Estimated by a model fitted to DFT

compound	space group	case	method	remark	result
theta-Al2O3	C2/m	Nb on Al's site next to interstitial Cu	ML-estimated HSE06 hybrid DFT	-	binding energy (positive if they attract) (Nb_Al(0) + Cu_i(+1) → Nb_Al–Cu_i(+1)) 0.64 eV
In2O3	Ia-3	Te migration by the interstitial mechanism, bixbyite, charge +4	ML-estimated r2SCAN meta-GGA	-	migration barrier 1.72 eV
MgO	Fm-3m	Ga on Mg's site next to Y on Mg's site	ML-HSE06 hybrid DFT	-	binding energy (positive if they attract) (Ga_Mg(-1) + Y_Mg(+1) → Ga_Mg–Y_Mg(0)) 0.74 eV
wurtzite GaN	P63mc	vacancy of N next to interstitial vanadium (V, which isn't a vacancy)	ML-estimated HSE06 hybrid DFT	shallow levels aren't counted	transition level above valence band (+4/+3) 0.37 eV
4H-SiC	-	complex formed by a substitutional Li impurity at the Si site and a substitutional As impurity at the Si site	ML-estimated HSE06 hybrid DFT	shallow levels aren't counted	transition level above valence band (+1/0) 0.27 eV
monoclinic HfO2	-	Pd_i diffusion, neutral	ML-estimated HSE06 hybrid DFT	-	migration barrier 2.32 eV
ZrHfO4	Pc	complex formed by a missing Hf atom and a substitutional Mg impurity at the Hf site, an ordered alloy	surrogate HSE06 hybrid DFT	-	binding energy (positive if they attract) (Mg_Hf(-2) + v_Hf(-2) → Mg_Hf–v_Hf(-4)) 0.07 eV
ZnSe	-	complex formed by an O interstitial defect and a H interstitial defect	ML-estimated HSE06 hybrid DFT	shallow levels aren't counted	transition level above valence band (+1/-1) 1.81 eV
InP	-	complex formed by a substitutional C impurity at the In site and a substitutional Al impurity at the In site	estimated HSE06 hybrid DFT	-	binding energy (positive if they attract) (Al_In(0) + C_In(+1) → Al_In–C_In(+1)) -0.02 eV
beta-Si3N4	-	complex formed by a substitutional C impurity at the Si site and a substitutional C impurity at the N site	ML-predicted HSE06 hybrid DFT	-	binding energy (positive if they attract) (C_N(-1) + C_Si(-2) → C_N–C_Si(-3)) 0.03 eV
AlN	-	Si_i diffusion, +2 charge state	ML-r2SCAN meta-GGA	-	migration barrier 1.24 eV
c-BN	-	complex formed by a Co interstitial defect and a substitutional La impurity at the B site	surrogate HSE06 hybrid DFT	-	binding energy (positive if they attract) (La_B(0) + Co_i(-1) → La_B–Co_i(-1)) 1.14 eV
TiN	-	vacancy-assisted diffusion of substitutional B on Ti sites	surrogate r2SCAN meta-GGA	-	migration barrier 2.96 eV
Si	-	complex formed by a Ni interstitial defect and a Mn interstitial defect	ML-HSE06 hybrid DFT	-	binding energy (positive if they attract) (Mn_i(+1) + Ni_i(0) → Mn_i–Ni_i(+1)) 0.32 eV
monoclinic ZrO2	-	complex formed by a substitutional Si impurity at the Zr site and a substitutional Be impurity at the Zr site	surrogate HSE06 hybrid DFT	-	binding energy (positive if they attract) (Be_Zr(-2) + Si_Zr(0) → Be_Zr–Si_Zr(-2)) 0.74 eV
Ge	-	complex formed by a substitutional Te impurity and a substitutional Ag impurity	ML-HSE06 hybrid DFT	-	binding energy (positive if they attract) (Ag_Ge(-1) + Te_Ge(+2) → Ag_Ge–Te_Ge(+1)) 1.19 eV